Estimates, from a fitted model

Ti0.79V0.21 (Im-3m) (RT): ML-estimated incompressibility = 110 GPa